Surrogate-model predictions

ML-estimated r²SCAN+rVV10 predicts that cobalt monoboride (001)/Sr₃SnO (100) has an interfacial work of separation of 2.37 J m-2.
ML-estimated r²SCAN+rVV10 predicts that IrGe₄ (101̄0)/CuPN₂ (110) (remark: this method failed a lab check: work of separation) has an interfacial work of separation of 1.87 J m-2.
ML-estimated r²SCAN+rVV10 gives bismuth oxyselenide (101)/lithium nitride (112̄0) an interfacial work of separation of 1.87 J m-2.
ML-estimated r²SCAN+rVV10 gives titanium aluminum carbide 312 (0001)/dizirconium silicide (101) an interfacial work of separation of 3.4 J m-2.
ML-estimated r²SCAN+rVV10 gives P21212 Pd7Se4(010) on Fm-3m Ag(100) an interfacial work of separation of 2 J m-2.
ML-estimated r²SCAN+rVV10 predicts that PrMg (100)/sodium (100) has an interfacial work of separation of 0.68 J m-2.
ML-estimated r²SCAN+rVV10 gives chromia (011̄2)/neodymium aluminate (101̄4) an interfacial work of separation of 1.87 J m-2.
ML-estimated r²SCAN+rVV10 predicts that scandium monotelluride (101̄3)/aluminum (100) has an interfacial work of separation of 1.67 J m-2.
ML-estimated r²SCAN+rVV10 gives ZrPtGe (001)/strontium nitride iodide (112̄0) (remark: this method failed a lab check: work of separation) an interfacial work of separation of 1.17 J m-2.
ML-estimated r²SCAN+rVV10 gives F-43m YNiSb(110) on Amm2 BaTiO3(010) an interfacial work of separation of 1.6 J m-2.
ML-estimated r²SCAN+rVV10 predicts that disilicon dinitride oxide (010)/thallium bismuth telluride (101̄4) has an interfacial work of separation of 1.21 J m-2.
ML-estimated r²SCAN+rVV10 gives Fd-3m LaRh2(111) on P63/mmc BaNiO3(10-10) (remark: this method failed a lab check: work of separation) an interfacial work of separation of 2.72 J m-2.